{"compound": "NiPrSb", "space_group": "P6₃mc, no. 186", "method": "ML-r2SCAN", "reflectance (dip in reflectance) [%]": 33}
{"compound": "AgZr₂ScC", "space_group": "P4/mmm, no. 123", "method": "ML-r2SCAN", "reflectance (dip in reflectance) [%]": 43}
{"compound": "Sn₂NiCa₄", "space_group": "Cmmm, no. 65", "method": "ML-r2SCAN", "reflectance (dip in reflectance) [%]": 43}
{"compound": "Cu₂Pd₂Ta", "space_group": "C2/m, no. 12", "method": "ML-r2SCAN", "reflectance (dip in reflectance) [%]": 50}
{"compound": "Au₂RuNi₅Ga₂", "space_group": "Pma2, no. 28", "method": "ML-r2SCAN", "reflectance (dip in reflectance) [%]": 54}
{"compound": "La2CuSi3", "space_group": "Fmmm", "method": "ML-r2SCAN", "reflectance (dip in reflectance) [%]": 42}
{"compound": "Ru₆Ta₅Zr", "space_group": "P2/m, no. 10", "method": "ML-r2SCAN", "reflectance (dip in reflectance) [%]": 52}
{"compound": "Ca₆B₂P", "space_group": "Immm, no. 71", "method": "ML-r2SCAN", "reflectance (dip in reflectance) [%]": 30}
{"compound": "AgRu(PO4)2", "space_group": "C2/m", "method": "ML-r2SCAN", "reflectance (dip in reflectance) [%]": 14}
{"compound": "Sc2TiRh5B2", "space_group": "P4/mbm", "method": "ML-r2SCAN", "reflectance (dip in reflectance) [%]": 45}
{"compound": "AuCu₃Sc₂", "space_group": "P4mm, no. 99", "method": "ML-r2SCAN", "reflectance (dip in reflectance) [%]": 42}
{"compound": "Co₂LaHo₃", "space_group": "Pmc2₁, no. 26", "method": "ML-r2SCAN", "reflectance (dip in reflectance) [%]": 52}